Machine-learning estimates, not calculations

{"formula": "β-Mo2N(001)/tetragonal Mo3B2(100) interface", "xc": "ML-estimated r2SCAN+rVV10", "work per unit area to separate the interface into two free surfaces [J m⁻²]": 5.2}